A machine-learned model estimated all of the following values to approximate the stated functional; they are not calculations or measurements. Some random noise has been added.

Q: What is the ML-predicted r2SCAN best-site segregation energy for the Hf_i defect at the ScRh3/Si (110) interface (remark: an idealized interface)? A: -4.2 eV.
System: As on O's site next to interstitial H in α-Al2O3 (R-3c); functional: ML-predicted HSE06; binding energy of the complex for neutral pair from neutral constituents (> 0 is attractive): 4.6 eV.
Within the ML-predicted r2SCAN approximation, the segregation energy (minimum dopant energy over interface sites minus its energy within the semiconductor) for substitutional As on the Ge site located at the Ge (110)/TiSi2 (C54) boundary (remark: an idealized interface) takes the value about -1.18 eV.
For the association energy (neutral pair from neutral constituents, energy cost of separating the pair) for interstitial Ni next to interstitial Pt in diamond-cubic Ge (Fd-3m), the ML-predicted HSE06 value is 0.9 eV.
ML-predicted r2SCAN predicts the segregation energy per dopant atom for ZrMo2 on Si (110) with As on the Si sublattice at the interface (remark: an idealized interface) to be -1.2 eV.
ML-predicted HSE06 | a C_i-Ru_i pair in 4H-silicon carbide | binding energy (positive if they attract) (between neutral defects) | 2.0 eV
For reference, the ML-predicted r²SCAN+rVV10 film-substrate work of separation (including relaxation, with the impurity remaining on the surface where it is more stable) for the Mo (110)/Ta3N5 (110) junction incorporating Ti at 0.50 monolayer coverage (remark: this method failed its lab check) is 3.0 J/m².
According to ML-predicted r2SCAN, the relaxed adhesion energy (work per area to split the interface, minimized over which surface keeps the impurity) for TaN-terminated Ta2N (11-21) covered first with B impurities at 7.8e14 cm⁻² and then with Ag (111) (remark: not checked against measurements) equals 1.86 J/m².
The ML-predicted HSE06 result for the binding energy (positive if they attract) (between neutral defects) of a complex of substitutional titanium and molybdenum in an interstitial position in diamond cubic Si is 1.6 eV.
Q: What is the ML-predicted HSE06 complex binding energy (positive = bound) for neutral defects for a Co(i)-Hf(i) pair in rhombohedral perovskite LaAlO3? A: about 0.7 eV.
As for Cu (111) bonded to B-terminated TaB2 (0001) with 0.62 ML of Ti in between (remark: not checked against measurements), the relaxed film-substrate work of separation with ML-predicted r2SCAN comes out at 3.6 J/m².
As for F(Se)-N(Se) in 2H-WSe2, the binding energy for neutral defects (energy cost of separating the pair) with ML-predicted HSE06 comes out at 1.3 eV.
Modelling Pb (001)/TaSi2 (10-11) with 10.8 atoms/nm² of C between film and substrate (remark: not checked against measurements) with ML-predicted r2SCAN, one finds that the interfacial work of separation (both surfaces relaxed, impurity retained by the one that binds it more strongly) is 0.71 J/m².
The pair binding strength (energy by which the neutral pair lies below its separate neutral constituents) obtained with ML-predicted HSE06 for a defect pair in 1L MoS2 with one Br atom in place of a host S atom next to an adsorbed Mo atom is 2.0 eV.
Checked the ML-predicted HSE06 pair binding energy (neutral defects, positive if bound) for the beryllium-sulfur pair (Be(Si)–Sᵢ) in zinc-blende SiGe (an ordered alloy) and got 1.4 eV.
This section concerns the (Pd$_{i}$–Bi$_{Te}$) defect complex in CdTe, whose binding energy (positive if they attract) (between neutral defects) in ML-predicted HSE06 is 1.4 eV.
When a vacancy decorated with three Sn on adjacent substitutional sites in diamond cubic Si (Fd-3m) (remark: all defects neutral) is treated with ML-predicted HSE06, the total binding energy is 2.7 eV.
ML-predicted r2SCAN predicts the work of separation (relaxed separated slabs minus the joined interface, per unit area, with the impurity on its preferred side) for B-terminated HfB2 (0001) coated with Sn (100), with an amount of H equivalent to 0.90 ML at the boundary (remark: not checked against measurements) to be 0.3 J/m².
